Calculated results with some random noise added

According to approximate HSE06, interstitial Ni atoms with charge +1 in Cu2O (Pn-3m) (cuprite, unpaired electrons: 1) has a migration barrier (in all three dimensions) of 0.73 eV.